Estimates for ideal, clean interfaces

According to ML-r²SCAN+rVV10, the Bi4Se3(0001) [R-3m]/HfRu(100) [Pm-3m] interface has a work of separation per unit area of 2.89 J m-2.